Learned estimates of DFT results.

With ML-hybrid DFT (HSE06), we obtain for BaZr(PO4)2 (C2/m) a heat of formation of -2.99 eV atom⁻¹.

With ML-DFT (r2SCAN), we obtain for Sr2Gd2Lu2NiTe5 (Cm) a heat of formation of -1.42 eV atom⁻¹.

With ML-DFT (r2SCAN), we obtain for CaLa6Y5 (C2) a heat of formation of 0.04 eV atom⁻¹.

Calculations on Y2NbSi2 (P4/mbm) with ML-DFT (r2SCAN) yield a heat of formation of -0.70 eV atom⁻¹.